A fitted model's guesses for materials that may not exist.

ZrCoSi (Pnma), (101) surface by ML-RPBE => ΔE_NH2* (RPBE) -1.08 eV
HfMn4V(11-23) (R3m) by ML-RPBE => ΔE_CO* (RPBE) -2.16 eV